Estimated by a model fitted to DFT

{"compound": "4H-SiC", "system": "B_Si-Na_i pair", "method": "surrogate HSE06", "charge-neutral pair binding energy [eV]": 3.77}
{"compound": "polar orthorhombic HfO2", "system": "As_O substitution paired with Na substituting for Hf", "method": "estimated HSE06", "binding energy (positive if they attract) (As_O(+1) + Na_Hf(-3) → As_O–Na_Hf(-2)) [eV]": 1.43}
{"compound": "ZB GaAs", "system": "Se on As's site next to interstitial N", "method": "estimated HSE06", "binding energy of the neutral pair [eV]": 1.33}
{"compound": "rutile SnO2", "system": "V_Sn vacancy paired with a Co atom at an interstitial site", "method": "surrogate HSE06", "charge-conserving binding energy for v_Sn(0) + Co_i(+3) → v_Sn–Co_i(+3) [eV]": 2.4}
{"compound": "α-SnO", "space_group": "P4/nmm", "system": "C_O-La_Sn pair", "method": "ML-estimated HSE06", "binding energy (Fermi level at the conduction band's bottom) [eV]": 0.2}
{"compound": "A-type La2O3", "system": "extra, interstitial N atom beside Ta replacing a La atom", "method": "ML-estimated HSE06", "fixed-charge binding energy for Ta_La(0) + N_i(-1) → Ta_La–N_i(-1) [eV]": 0.86}
{"compound": "monoclinic Ga2O3", "system": "vacant Ga site and interstitial O side by side", "method": "ML-HSE06", "binding energy (positive if they attract) (v_Ga(+1) + O_i(0) → v_Ga–O_i(+1)) [eV]": 2.24}
{"compound": "α-quartz SiO2", "system": "nearest-neighbour pair of the C-on-Si substitution and Te on the O sublattice", "method": "ML-HSE06", "complex binding energy, C_Si(0) + Te_O(0) → C_Si–Te_O(0) [eV]": 1.73}
{"compound": "diamond-cubic Ge", "space_group": "Fd-3m", "system": "Be interstitial as a nearest neighbour of the Al-on-Ge substitution", "method": "surrogate HSE06", "complex binding energy for total charge -1 [eV]": 0.32}
{"compound": "c-BN", "system": "extra Na atom between lattice sites and a single Ba atom replacing B side by side", "method": "surrogate HSE06", "binding energy (attraction positive) for Ba_B(+1) + Na_i(+1) → Ba_B–Na_i(+2) [eV]": 0.24}
{"compound": "zinc-blende CdTe", "space_group": "F-43m", "system": "nearest-neighbour pair of B substituting for Cd and the Te vacancy", "method": "ML-estimated HSE06", "reaction energy gain for B_Cd(+1) + v_Te(+2) → B_Cd–v_Te(+3) [eV]": -0.56}
{"compound": "ZnTe", "space_group": "F-43m", "system": "Si at a site normally held by Te directly beside O on the Te sublattice", "method": "ML-HSE06", "pair binding energy for a Fermi level at mid-gap [eV]": 0.11}